Estimates for ideal, clean interfaces

crystal  theory  remark  work of separation [J/m²]
Mo-ended rhombohedral MoB2-type MoB2(0001) with a Fe(110) overlayer  ML-r2SCAN+rVV10  this method has passed no lab check, and failed one on pairs that react  5.14
P4/mmm MnPt(101) on I4/m Nb5Te4(110)  ML-r2SCAN+rVV10  -  1.59